Properties predicted by machine learning for possibly hypothetical materials (not simulated directly)

Compound & Symmetry & Method & Interband contribution to ε$_{2}$ at 5 eV \\
\hline
Tc$_{5}$Ni$_{5}$Sn$_{2}$Sb$_{3}$ & No. 216 & ML-r²SCAN & 9 \\
IrTa5Mo6 & Immm & ML-r²SCAN & 18 \\
La$_{2}$Al$_{9}$Zn$_{4}$Ga$_{7}$ & No. 3 & ML-r²SCAN & 4.2 \\
La$_{2}$SiPt$_{3}$Ge$_{4}$ & No. 160 & ML-r²SCAN & 9 \\
SmAuPb & No. 194 & ML-r²SCAN & 8.0 \\
LaRhPdSiSb & No. 129 & ML-r²SCAN & 8.0 \\
CaMg$_{2}$Zn$_{6}$ & No. 191 & ML-r²SCAN & 3.0 \\
Sr$_{2}$Sb$_{3}$ & No. 71 & ML-r2SCAN+rVV10 & 6.8 \\
Ta$_{6}$W$_{2}$Cu & No. 12 & ML-r²SCAN & 15 \\
Ta$_{2}$W$_{3}$Al & No. 12 & ML-r²SCAN & 15 \\
La$_{12}$Co$_{5}$S & No. 71 & ML-r2SCAN+rVV10 & 5.2 \\
LaAgPt$_{2}$Si & No. 107 & ML-r²SCAN & 7.2 \\
Sc4HfTiN6 & C2 & ML-r²SCAN & 5.7 \\
Ca$_{2}$AuZn$_{3}$Al$_{4}$ & No. 99 & ML-r²SCAN & 4.7 \\
Ti2Fe3Sc & P-3m1 & ML-r²SCAN & 10 \\
Ca$_{2}$GaSbSi & No. 11 & ML-r2SCAN+rVV10 & 7.8 \\
VNi$_{8}$B$_{2}$ & No. 12 & ML-r²SCAN & 7.0 \\
RhCrS4 & P2/m & ML-r2SCAN+rVV10 & 7.1 \\
Ba2LuAs3 & Cmcm & ML-r2SCAN+rVV10 & 8.0 \\
Ni3PtGe & C2/m & ML-r²SCAN & 7.7 \\
V$_{2}$GaB & No. 194 & ML-r²SCAN & 13 \\
Ca$_{5}$Mg$_{4}$In$_{2}$Ge$_{7}$ & No. 139 & ML-r²SCAN & 6.2 \\
Mg$_{7}$Sb & No. 225 & ML-r²SCAN & 1.6 \\
Nb$_{3}$MoRu & No. 63 & ML-r²SCAN & 17 \\
Ni2Au4ScGa & R-3m & ML-r²SCAN & 6.9 \\
Ti4GaAsN2 & P-6m2 & ML-r²SCAN & 10 \\
TiTaNiPd & No. 99 & ML-r²SCAN & 11 \\
MgNb$_{2}$Te$_{4}$ & No. 12 & ML-r²SCAN & 11 \\
Sr$_{3}$Ga$_{9}$Ge$_{2}$ & No. 71 & ML-r²SCAN & 5.1 \\
NdScSbO6 & P-31c & ML-r²SCAN & 1.1 \\
Ca$_{2}$Cu$_{4}$GaGe$_{3}$ & No. 115 & ML-r²SCAN & 7.4 \\
Ba$_{5}$SrCu$_{3}$ & No. 193 & ML-r²SCAN & 2.3 \\